a-Ga–Si–S (23 at.% Ga, 16 at.% Si and 61 at.% S) was studied in ML-r2SCAN+rVV10 (remark: a learned potential made the glass), where its modulus of elasticity in tension equals 27.3 GPa. Within ML-r2SCAN+rVV10, a-Ga–P–Se (10 at.% Ga, 4 at.% P and 86 at.% Se) (remark: a learned potential made the glass) is found to have a modulus of elasticity in tension of 15.0 GPa. amorphous hafnium titanium oxide (Ti/(Hf+Ti) = 0.19) was studied in ML-r2SCAN+rVV10 (remark: a learned potential made the glass), where its modulus of elasticity in tension equals 147 GPa. amorphous antimony-tellurium-selenium (50 at.% Sb, 10 at.% Te and 40 at.% Se) was studied in ML-r2SCAN+rVV10 (remark: a learned potential made the glass), where its modulus of elasticity in tension equals 21.7 GPa. Within ML-r2SCAN+rVV10, a-Ta0.51Al0.25La0.24Ox (remark: a learned potential made the glass) is found to have a modulus of elasticity in tension of 95 GPa. Within ML-r2SCAN+rVV10, amorphous Si89Co11 oxide (remark: a learned potential made the glass) is found to have a modulus of elasticity in tension of 67 GPa. a-HfTaOx (Hf:Ta = 96:4) was studied in ML-r2SCAN+rVV10 (remark: a learned potential made the glass), where its modulus of elasticity in tension equals 150 GPa. a-HfLaSrOx (Hf:La:Sr = 77:13:10) was studied in ML-r2SCAN+rVV10 (remark: a learned potential made the glass), where its modulus of elasticity in tension equals 122 GPa.